Machine-learning estimates, not calculations

compound & space group & case & method & remark & result \\
\hline
cubic CaF2 & - & Li interstitial paired with substitutional Be on the Ca site & ML-hybrid DFT (HSE06) & shallow levels aren't counted & transition level above valence band (+1/-1) 7.92 eV \\
cubic Y2O3 & - & substitutional Si on the Y site paired with substitutional Sb on the Y site & estimated hybrid DFT (HSE06) & shallow levels aren't counted & transition level above valence band (-1/-3) 4.92 eV \\
4H-SiC & P63mc & Sb on Si's site next to interstitial C & ML-hybrid DFT (HSE06) & shallow levels aren't counted & transition level above valence band (+2/+1) 1.03 eV \\
monoclinic ZrO2 & P21/c & F on O's site next to P on O's site & ML-estimated hybrid DFT (HSE06) & shallow levels aren't counted & transition level above valence band (0/-1) 5.2 eV \\
cassiterite (SnO2) & - & C interstitial paired with substitutional Mo on the Sn site & ML-estimated hybrid DFT (HSE06) & shallow levels aren't counted & transition level above valence band (+6/+5) 0.67 eV \\
wurtzite GaN & P63mc & interstitial Co next to interstitial O & surrogate hybrid DFT (HSE06) & shallow levels aren't counted & transition level above valence band (+3/+2) 0.1 eV \\
zinc-blende GaSb & F-43m & Mn on Ga's site next to Zr on Ga's site & estimated hybrid DFT (HSE06) & shallow levels aren't counted & transition level above valence band (+1/0) 0.01 eV \\
θ-Al2O3 & C2/m, monoclinic & substitutional Zr on the Al site paired with substitutional B on the Al site & ML-estimated hybrid DFT (HSE06) & shallow levels aren't counted & transition level above valence band (+1/0) 5.16 eV \\
argutite (GeO2) & - & Na interstitial paired with a Be interstitial & estimated hybrid DFT (HSE06) & shallow levels aren't counted & transition level above valence band (+3/+1) 3.45 eV \\
zinc-blende SiGe & F-43m & interstitial H next to interstitial K, an ordered alloy & ML-estimated hybrid DFT (HSE06) & shallow levels aren't counted & transition level above valence band (+2/0) 0.08 eV \\
bixbyite In2O3 & - & substitutional Ti on the In site paired with substitutional Be on the In site & ML-hybrid DFT (HSE06) & shallow levels aren't counted & transition level above valence band (+1/0) 0.86 eV \\
MgO & - & Na interstitial paired with a Mn interstitial & ML-hybrid DFT (HSE06) & shallow levels aren't counted & transition level above valence band (+1/0) 5.66 eV \\
CuAu-I ordered InGaAs2 & - & vanadium interstitial paired with a Na interstitial, compositionally ordered alloy & ML-hybrid DFT (HSE06) & shallow levels aren't counted & transition level above valence band (+3/+2) 0.03 eV \\
diamond-cubic Ge & Fd-3m & F on Ge's site next to interstitial N & ML-estimated hybrid DFT (HSE06) & shallow levels aren't counted & transition level above valence band (+2/+1) 0.15 eV \\
monoclinic HfO2 & P21/c & I on O's site next to W on Hf's site & ML-estimated hybrid DFT (HSE06) & shallow levels aren't counted & transition level above valence band (+7/+5) 0.12 eV \\
GaAs & - & substitutional Mg on the Ga site paired with substitutional Cu on the Ga site & ML-predicted hybrid DFT (HSE06) & shallow levels aren't counted & transition level above valence band (-1/-2) 0.43 eV \\
tetragonal SrTiO3 & I4/mcm & Sn on Sr's site next to a vacancy of O & ML-estimated hybrid DFT (HSE06) & shallow levels aren't counted & transition level above valence band (+4/+2) 2.55 eV \\
rhombohedral LaAlO3 & R-3c & Li on Al's site next to N on O's site & ML-estimated hybrid DFT (HSE06) & shallow levels aren't counted & transition level above valence band (+2/+1) 1.24 eV \\
hafnon (HfSiO4) & - & substitutional Ga on the Si site paired with substitutional Ag on the Si site & ML-estimated hybrid DFT (HSE06) & shallow levels aren't counted & transition level above valence band (-2/-3) 2.56 eV \\
wurtzite BeO & P63mc & Cu on Be's site next to Ga on Be's site & surrogate hybrid DFT (HSE06) & shallow levels aren't counted & transition level above valence band (+1/0) 3.25 eV \\
alpha-quartz SiO2 & P3221 & Ca on Si's site next to Re on Si's site & ML-predicted hybrid DFT (HSE06) & shallow levels aren't counted & transition level above valence band (+2/+1) 1.26 eV \\
AlN & - & substitutional Ta on the Al site paired with N on the Al site & ML-hybrid DFT (HSE06) & shallow levels aren't counted & transition level above valence band (-2/-3) 5 eV \\
2H-MoS2 & P6_3/mmc, hexagonal & substitutional Sn on the Mo site paired with substitutional N on the S site & ML-estimated hybrid DFT (HSE06) & shallow levels aren't counted & transition level above valence band (-1/-2) 0.95 eV \\
zinc-blende ZnS & F-43m & Ag on Zn's site next to interstitial N & ML-hybrid DFT (HSE06) & shallow levels aren't counted & transition level above valence band (+2/+1) 0.01 eV \\
β-Si3N4 & - & Cr interstitial paired with a vacant N site & ML-hybrid DFT (HSE06) & shallow levels aren't counted & transition level above valence band (0/-1) 3.69 eV \\
diamond cubic Si & Fd-3m & Sn on Si's site next to interstitial Mn & ML-predicted hybrid DFT (HSE06) & shallow levels aren't counted & transition level above valence band (+1/0) 1.03 eV \\
anatase TiO2 & - & substitutional Be on the Ti site paired with substitutional Al on the Ti site & ML-estimated hybrid DFT (HSE06) & shallow levels aren't counted & transition level above valence band (0/-1) 0.98 eV \\
2H-WS2 & P6_3/mmc, hexagonal & substitutional La on the W site paired with substitutional Ca on the W site & ML-predicted hybrid DFT (HSE06) & shallow levels aren't counted & transition level above valence band (-2/-3) 1.39 eV \\
ZnO & - & vacant Zn site paired with substitutional Sc on the Zn site & ML-hybrid DFT (HSE06) & shallow levels aren't counted & transition level above valence band (0/-1) 0.69 eV \\
cubic diamond (C) & - & N interstitial paired with an Al substitutional & surrogate hybrid DFT (HSE06) & shallow levels aren't counted & transition level above valence band (0/-1) 3.18 eV \\
HfZrO4 & Pc & B on Hf's site next to W on Hf's site, an ordered alloy & ML-estimated hybrid DFT (HSE06) & shallow levels aren't counted & transition level above valence band (0/-1) 3.78 eV \\
2H-WSe2 & P63/mmc & Mg on W's site next to O on Se's site & ML-estimated hybrid DFT (HSE06) & shallow levels aren't counted & transition level above valence band (-1/-2) 0.68 eV \\